# A fitted model's guesses for materials that may not exist (not calculations)

With ML-r2SCAN, we obtain for Co2YGe (Fm-3m, #225) a magnitude of the spin polarization at the Fermi level of 0 %.
With ML-r2SCAN, we obtain for RhIrPbMg (F-43m, #216) an ε″ (interband, 1 eV) of 31.
With ML-r²SCAN+rVV10, we obtain for tetragonal CdAs2(100)/cubic CdTe(111)B an interfacial dipole of -0.3 eV.
Calculations on Al3Ru4Mo (Im-3m, #229) with ML-r2SCAN yield a second-order elastic constant C44 of 126 GPa.